ML estimates for real and hypothetical materials (not calculations):

When V2Mn3Ru3 (R3m) is calculated with ML-r²SCAN, the estimated E_g^SOC is 0.0 eV.

We ran ML-r²SCAN on AgAu₄La₂Ni₃ (P4̄m2, #115) and found that its average speed of sound is 1.6 km s⁻¹.

We ran ML-r²SCAN on Mg₃NbRh (Cmcm, #63) and found that its elastic tensor component C12 is 56 GPa.

When BiCrO₆Te (P1̄, #2) is calculated with ML-r²SCAN, the volume is 13 Å³/atom.

When CaIn₂Mg₂O₈Zn (Ccc2, #37) is calculated with ML-r²SCAN, the F_vib(200 K) is 52 meV atom⁻¹.

We ran ML-r²SCAN on Al₃BiO₆ (Pca2₁, #29) and found that its Poisson's ratio (μ) is 0.24.

When IrRh₂Y₆ (Immm, #71) is calculated with ML-r²SCAN, the energy change from FM to the most stable non-FM ordering is 2 meV per magnetic atom.

We ran ML-r2SCAN+rVV10 on cubic CaO (100) grown on trigonal La₂O₂S (0001) and found that its dipole potential step across the interface is -0.7 eV.

We ran ML-r2SCAN+SOC on Ra₂Se₅Ti (P1̄, #2) and found that its coefficient α of the SOC-induced valence-band spin splitting is 0.000 eV Å.

When CoFe₄H₃ (P6₃/mmc, #194) is calculated with ML-r²SCAN, the energy change from FM to the most stable non-FM ordering is 64 meV per magnetic atom.

We ran ML-r²SCAN on CaNiO₂ (P4/mmm, #123) and found that its estimated minimum vertical gap between the valence and conduction bands is 1.7 eV.

When Na3CaF6 (R3) is calculated with ML-r²SCAN, the ω_p,max is 0.7 eV.